Surrogate-model predictions for real and hypothetical materials:

Compound, Space group, Theory, Electron effective mass along the c axis [mₑ]
Br9Cd2GeRb3, P-3m1, ML-r2SCAN+rVV10, 0.3
SrGe2Al2O8, Pnma, ML-DFT-r2SCAN, 0.4
Ba8RhP3Cl4, R-3m, ML-r2SCAN+rVV10, 0.9
lead hafnium oxide (PbHfO4), I41/a, ML-DFT-r2SCAN, 0.5
BeCl7Cu2K2Na, P42/mnm, ML-r2SCAN+rVV10, 0.5
Li5BiS4, Immm, ML-DFT-r2SCAN, 1.9
potassium rubidium gold sulfide (KRb3Au6S5), P31m, ML-r2SCAN+rVV10, 0.8
AlSnTaO6, Pbcn, ML-DFT-r2SCAN, 0.8
rubidium sodium copper sulfide (RbNa2CuS2), I4/mmm, ML-r2SCAN+rVV10, 0.4
lithium cadmium fluoride (Li4Cd3F10), I4/mmm, ML-DFT-r2SCAN, 0.8
sodium mercury telluride (Na16Hg3Te8), P4/mmm, ML-r2SCAN+rVV10, 1.2
GaN4SbSr2, Pmn21, ML-DFT-r2SCAN, 0.27
CrFe2O8Sb2, P21, ML-r2SCAN+U, 0.7
K3NaNb4O8F8, P21/m, ML-DFT-r2SCAN, 2.5
rubidium lead fluoride (Rb2PbF4), I4/mmm, ML-r2SCAN+rVV10, 2.1
Sr6Ca9Al3Sb9P4, P21/c, ML-r2SCAN+rVV10, 0.7
YAlTeO6, P-31c, ML-DFT-r2SCAN, 0.8
barium manganese telluride (Ba2MnTe3), P321, ML-r2SCAN+rVV10, 0.6
AgAsCCsF12, C2/c, ML-DFT-r2SCAN, 8
Cl6RaTe, R-3m, ML-r2SCAN+rVV10, 0.8
BeC2Si2, R3m, ML-DFT-r2SCAN, 0.5
HgZnO2, C2/c, ML-DFT-r2SCAN, 0.3
magnesium niobium nitride (Mg7Nb8N18), I41/amd, ML-DFT-r2SCAN, 1.3
CsNa2BN2, P1, ML-DFT-r2SCAN, 0.5
lithium zinc gallium fluoride (LiZnGaF6), Fdd2, ML-DFT-r2SCAN, 0.5
thallium barium fluoride (TlBaF5), Pnma, ML-r2SCAN+rVV10, 0.7
rubidium molybdenum chloride (Rb3Mo2Cl9), P63/m, ML-r2SCAN+U+rVV10, 6
FrLuCdTe3, Cmcm, ML-r2SCAN+rVV10, 0.9
hafnium actinium nitride (Hf3AcN5), I4/mcm, ML-DFT-r2SCAN, 0.8
Ca2Cu(AlO3)2, P21/c, ML-DFT-r2SCAN, 8
Ge2H6S6Sr, P-421m, ML-r2SCAN+rVV10, 0.7
H2Na4S2Se, I4/mmm, ML-r2SCAN+rVV10, 0.3